Estimates, from a fitted model

For each compound: ML-estimated Young's modulus [gigapascals]; ML-estimated atomic volume Ω [Å³]
H$_{2}$C$_{3}$O$_{2}$ = 14.3, 10.35
Sc3FeH3C2 = 183, 10.25
Ga$_{2}$V$_{4}$Cs$_{4}$Se$_{5}$S$_{10}$ = 24.4, 28.6
Sc$_{0.59}$Nb$_{0.41}$Co$_{2}$ = 203, 13.37
Al$_{0.84}$Mn$_{0.16}$N = 262, 10.86
GaSiMo = 292, 14.45
Nb$_{8.2}$Co$_{4.8}$ = 214, 15.19
holmium tin chloride HoSn₆Cl₆ = 32.2, 28.5
TlLa$_{3}$C = 86, 28.6
Mn$_{3.23}$Ge$_{0.77}$N$_{0.95}$ = 189, 11.72
La$_{0.2}$Ce$_{2.8}$PO$_{7}$ = 138, 14.45
Ni$_{2}$ScP$_{2}$ = 213, 13.01
AsNi5 = 176, 11.42
WNb$_{3}$Y$_{9}$S$_{23}$ = 95, 20.3
MnO1.4F0.6 = 134, 10.58
CoSr$_{2}$BrO$_{3}$ = 99, 16.30